Estimates, from a fitted model

For each compound: ML-estimated band gap [eV]; ML-estimated melting point T_m [K]; ML-estimated highest zone-centre phonon frequency [meV]
MgLa2S2O2: 3.67, 1928, 62
Zr1.86RbSe0.16S3.84: 1.76, 1555, 50
EuBiMo2O9: 3.06, 1365, 120
Al2S0.09Se2.91: 3.16, 1406, 55
V3S2C9O10: 2.63, 839, 240
Sr2Sc0.95SbPt0.05O6: 3.30, 2383, 98
La2Ti0.3Mn0.7CoO6 (P21/c, No. 14): 1.20, 1853, 82
Cs2Ba3Zr2S8: 2.69, 1639, 49
Rb4SnAs0.8P3.2Se12: 1.82, 778, 59
Sr2ZnAs2: 1.30, 1540, 26
Na2Ce(PO4)2: 2.59, 1208, 140
Sc3FeGaS7: 1.41, 1544, 51
K2Mg2Te3: 2.89, 1121, 34
K1.9Tl0.1FeSe8Ge3: 1.82, 891, 40
Rb3Ta0.8P1.2HoS11: 2.33, 987, 73
BaAsS3 (P212121, No. 19): 2.72, 1064, 53